Learned estimates of DFT results for materials that may not exist (not first-principles results)

ML-r2SCAN+rVV10 shifted to the HSE06 gap run on Zr4Sc8Ag8Se3S21 (space group P-1) finished: onset of direct absorption at 1 per μm = 2.2 eV
ML-r2SCAN+rVV10 shifted to the HSE06 gap run on monoclinic VO2(BrO3) (space group Cc) finished: onset of direct absorption at 1 per μm = 3.2 eV
ML-r2SCAN+rVV10 shifted to the HSE06 gap run on triclinic Rb8NaSn2BiS10 (space group P-1) finished: onset of direct absorption at 1 per μm = 3.4 eV
ML-r2SCAN shifted to the HSE06 gap run on orthorhombic Rb3CoH6 (space group Pnma) finished: onset of direct absorption at 1 per μm = 4.4 eV
ML-r2SCAN+U shifted to the HSE06 gap run on monoclinic Li3Ni2SbO6 (space group C2/m) finished: onset of direct absorption at 1 per μm = 5.1 eV
ML-r2SCAN+rVV10 shifted to the HSE06 gap run on Nb6SiSe2S18 (space group R3) finished: onset of direct absorption at 1 per μm = 1.5 eV
ML-r2SCAN shifted to the HSE06 gap run on monoclinic AgCu7Ga8O16 (space group C2/m) finished: onset of direct absorption at 1 per μm = 3.4 eV
ML-r2SCAN+U shifted to the HSE06 gap run on MnFeAg2S4O16 (space group R-3m) finished: onset of direct absorption at 1 per μm = 2.9 eV
ML-r2SCAN shifted to the HSE06 gap run on monoclinic BaSr3Pt2C2O12 (space group C2/m) finished: onset of direct absorption at 1 per μm = 3.7 eV
ML-r2SCAN shifted to the HSE06 gap+SOC run on orthorhombic SrAl2ThO6 (space group Cmc21) finished: onset of direct absorption at 1 per μm = 6.0 eV
ML-r2SCAN+U shifted to the HSE06 gap run on rhombohedral MgNb2(PO4)3 (space group R-3c) finished: onset of direct absorption at 1 per μm = 0.8 eV
ML-r2SCAN shifted to the HSE06 gap run on triclinic Na2ZnSnF8 (space group P-1) finished: onset of direct absorption at 1 per μm = 6.9 eV
ML-r2SCAN+rVV10 shifted to the HSE06 gap run on monoclinic B16H8N6 (space group P21/c) finished: onset of direct absorption at 1 per μm = 4.0 eV
ML-r2SCAN+U shifted to the HSE06 gap run on CaRuAs2O7 (space group P21/c) finished: onset of direct absorption at 1 per μm = 3.0 eV
ML-r2SCAN+U+rVV10 shifted to the HSE06 gap run on monoclinic Na2MnBr2Cl2 (space group P21) finished: onset of direct absorption at 1 per μm = 5.4 eV
ML-r2SCAN+rVV10 shifted to the HSE06 gap run on orthorhombic CdGeAsP (space group I212121) finished: onset of direct absorption at 1 per μm = 1.2 eV
ML-r2SCAN+rVV10 shifted to the HSE06 gap run on hexagonal SiP2Se6 (space group P63/mcm) finished: onset of direct absorption at 1 per μm = 1.9 eV
ML-r2SCAN+U+rVV10 shifted to the HSE06 gap run on CuCo5O8 (space group R-3m) finished: onset of direct absorption at 1 per μm = 2.5 eV
ML-r2SCAN+rVV10 shifted to the HSE06 gap run on monoclinic KZnBr3 (space group C2/m) finished: onset of direct absorption at 1 per μm = 4.9 eV
ML-r2SCAN+U shifted to the HSE06 gap run on orthorhombic CaNiGaO(PO4)2 (space group Pnma) finished: onset of direct absorption at 1 per μm = 2.1 eV
ML-r2SCAN+U shifted to the HSE06 gap run on monoclinic Cr3Dy(BO3)4 (space group C2) finished: onset of direct absorption at 1 per μm = 4.8 eV
ML-r2SCAN+rVV10 shifted to the HSE06 gap run on RaIn2Po4 (space group I422) finished: onset of direct absorption at 1 per μm = 1.7 eV
ML-r2SCAN shifted to the HSE06 gap run on monoclinic La2USb2N2 (space group C2/m) finished: onset of direct absorption at 1 per μm = 0.8 eV
ML-r2SCAN shifted to the HSE06 gap run on orthorhombic Ba2SrBi6Ta6O27 (space group Immm) finished: onset of direct absorption at 1 per μm = 4.2 eV
ML-r2SCAN+rVV10 shifted to the HSE06 gap run on monoclinic Ca4Se3S (space group P2/c) finished: onset of direct absorption at 1 per μm = 3.9 eV
ML-r2SCAN+rVV10 shifted to the HSE06 gap run on monoclinic Ca3Cd8H6O14 (space group P21/c) finished: onset of direct absorption at 1 per μm = 3.1 eV
ML-r2SCAN shifted to the HSE06 gap run on monoclinic Ca2MnZrS5 (space group Cm) finished: onset of direct absorption at 1 per μm = 1.8 eV
ML-r2SCAN shifted to the HSE06 gap run on Ag2Ga2Te3S (space group C2) finished: onset of direct absorption at 1 per μm = 1.6 eV
ML-r2SCAN shifted to the HSE06 gap run on tetragonal SrPdF4 (space group I4/mcm) finished: onset of direct absorption at 1 per μm = 4.1 eV
ML-r2SCAN shifted to the HSE06 gap run on Hg2Ta2O7 (space group Fd-3m) finished: onset of direct absorption at 1 per μm = 3.0 eV
ML-r2SCAN+U shifted to the HSE06 gap run on orthorhombic CO(OH) (space group Pmn21) finished: onset of direct absorption at 1 per μm = 5.2 eV
ML-r2SCAN shifted to the HSE06 gap run on triclinic Ca2OSe (space group P-1) finished: onset of direct absorption at 1 per μm = 3.8 eV